| Crystal | Method | Result |
|---|---|---|
| R-3m Bi2Se3(0001) on R-3m YOF(0001) | ML-r2SCAN+rVV10 with HSE06 band edges | valence band step from YOF to Bi2Se3 1.52 eV |
| orthorhombic FeP2 (101)/antiferroelectric PbZrO3 (100) heterojunction | ML-r2SCAN+rVV10 with HSE06 band edges | valence band step from PbZrO3 to FeP2 0.70 eV |
| cubic BaZrO3 (100)/cubic NaBr (100) heterojunction, lattice match 2 | ML-r2SCAN+rVV10 with HSE06 band edges | valence band step from NaBr to BaZrO3 -0.54 eV |
| tetragonal HgCdTe2 (100) [zincblende (110)]/SiC (110) (F-43m) heterojunction | ML-r2SCAN+rVV10 with HSE06 band edges | valence band step from SiC to HgCdTe2 0.99 eV |
| R-3m LaCuO2(01-12) on P4mm BaTiO3(110) | ML-r2SCAN+rVV10 with HSE06 band edges | valence band step from BaTiO3 to LaCuO2 1.41 eV |
| I4/mmm Sr4P2O(101) on R-3m Sr2NI(0001), fit 2 | ML-r2SCAN+rVV10 with HSE06 band edges | valence band step from Sr2NI to Sr4P2O 1.95 eV |
| rhombohedral MgTiO3 (10-14)/cubic SrTiO3 (110) heterojunction, lattice match 2 | ML-r2SCAN+rVV10 with HSE06 band edges | valence band step from SrTiO3 to MgTiO3 -0.77 eV |
| hexagonal ZnO (10-10)/orthorhombic Ag2SO4 (111) heterojunction | ML-r2SCAN+rVV10 with HSE06 band edges | valence band step from Ag2SO4 to ZnO -0.14 eV |
| wolframite-type InNbO4 (110)/orthorhombic CaTiO3 (001) heterojunction | ML-r2SCAN+rVV10 with HSE06 band edges | valence band step from CaTiO3 to InNbO4 -0.22 eV |
| o-Zr3N4 (101)/tetragonal CuGaS2 (110) heterojunction | ML-r2SCAN+rVV10 with HSE06 band edges | valence band step from CuGaS2 to Zr3N4 -0.33 eV |
| Cmc21 ZrGeTe4(010) on P21/m V2O5(001) | ML-r2SCAN+rVV10 with HSE06 band edges | valence band step from V2O5 to ZrGeTe4 2.54 eV |
| α-CaF2 (110)/cubic RbHgF3 (100) heterojunction | ML-r2SCAN+rVV10 with HSE06 band edges | valence band step from RbHgF3 to CaF2 -2.46 eV |